Estimates, from a fitted model

IIRC the ML-estimated volume per atom of Ir3Al2Sr3O12 is around 12.01 Å³ per atom.
At room temperature the ML-estimated average atomic volume of NiVKO4 is approximately 14.58 Å³.
Example 2.3. IrC5O2F4H6Cl has an ML-estimated atomic volume of 12.27 Å³/atom.
Au3BPd3 displays an ML-estimated volume per atom of 14.6 Å³ per atom.